These calculated values have been blurred a little, so none is exact.

Next is interstitial Si (Siᵢ) diffusion in tetragonal tin monoxide (q = 0) (remark: In r2SCAN a form with the displaced host atom further from the guest, or the host further rearranged, lies up to 0.2 eV below the lowest compact form; In r2SCAN, at the lowest form, the triplet lies only +0.07 eV from the closed shell before it relaxes, and no path was calculated in it), where approximate HSE puts the migration energy barrier Em parallel to the (0 0 1) plane at about 1.79 eV.
Within the approximate HSE approximation, the metastable (2+/+) double donor level below the conduction band for Cl on Se's site next to Cl on Se's site in zinc-blende ZnSe (F-43m) takes the value -0.4 eV.
As for interstitial vanadium diffusion in tetragonal tin monoxide (q = +2, unpaired electrons: 3), the upper-bound estimate of the three-dimensional migration energy barrier with approximate r²SCAN comes out at 1.89 eV.
Within the approximate HSE approximation, the E_bind (positive = bound) for (Te_As-V_Ga)[2-] formed from Te_As[+] + V_Ga[3-] for a Ga monovacancy complexed with a Te atom occupying an As lattice site (VGa–TeAs) in CuAu-type GaInAs₂ (an ordered alloy) (remark: v_Ga can rearrange into a lower defect) takes the value 0.89 eV.
For the ΔEv (bottom layer relative to the top layer) for the 2D heterostructure GaS/GeH (remark: this method failed a lab check: barrier for holes), the approximate r2SCAN+rVV10 with HSE06 band edges value is 1.8 eV.
System: monolayer WSSe (S side down) on an Al(111) electrode (remark: this method failed a lab check: a barrier's change between two contacts, against spectra); functional: approximate r2SCAN+rVV10 with HSE06 band edges; barrier height ΦBn: about 0.63 eV.
This section concerns the O interstitial at the interface between Si₀.₅Ge₀.₅ and the Si(110) substrate (1.19×10¹⁴ per cm²) (remark: the alloy is an ordered stand-in), whose band offset shift (Si₀.₅Ge₀.₅ − Si) in approximate r²SCAN is 0.02 eV.
The value we adopt for the approximate r²SCAN upper-bound estimate of the three-dimensional migration energy barrier of S migration by the vacancy mechanism in Al2O3 (C2/m, θ-phase, on O's site, paired with a vacancy of O, charge 0) (remark: At the highest saddle the closed shell isn't the lowest electronic state) is 6.01 eV.
For a system consisting of a C atom occupying a N lattice site complexed with a C atom occupying a Ga lattice site (CN–CGa) in gallium nitride, the approximate r²SCAN lowest energy found relative to the nearest-neighbour configuration for defects 3.23 Å apart in charge state 0 is 1.13 eV.
Q: What is the approximate HSE06+SOC ΔSBH for electrons for substitutional Se on Si site 2 of plane 3, with 4 Si nearest neighbors, in sample 21 of an amorphous Ti₀.₅₀Si₀.₅₀ contact to Si? A: about -0.53 eV.
[approximate r²SCAN] The E_seg (from bulk Si) for zinc occupying Ge or Si lattice sites at the interface of germanium on (110)-oriented silicon (1.59×10¹⁴ per cm²) is about -0.8 eV.
[approximate r2SCAN+rVV10 with HSE06 band edges] The barrier height ΦBn for monolayer BiOBr on a NiSi₂(110) electrode (remark: this method failed a lab check: a barrier's change between two contacts, against spectra) is about -0.03 eV.
In the case of substitutional B on Si site 1 of plane 2, with 4 Si nearest neighbors, in sample 23 of an amorphous Ti₀.₅₀Si₀.₅₀ contact to Si, the ΔSBH for electrons from approximate r2SCAN (Ansatz, on VASP's structure, k points: 4) is 0.35 eV.
Density functional theory with approximate HSE puts the E_bind (positive = bound) for neutral defects for the F interstitial complexed with a N atom occupying an O lattice site (Fᵢ–N_O) in monoclinic zirconia (remark: N_O–F_i(0) can rearrange into a lower defect; N_O–F_i can rearrange into a lower defect; the host may rearrange around F_i(0); F_i can rearrange into a lower defect) at about 1.99 eV.
If you need the E_bind (positive = bound) for neutral defects for a Fe atom occupying a Ga lattice site complexed with a F atom occupying a N lattice site (FeGa–FN) in gallium nitride, approximate HSE gives 1.3 eV.
